ML estimates for possibly hypothetical materials:

Within ML-r2SCAN meta-GGA, Sr5HgGa6S15 (Ama2) is found to have a hole effective mass mp* of 3.6 m0.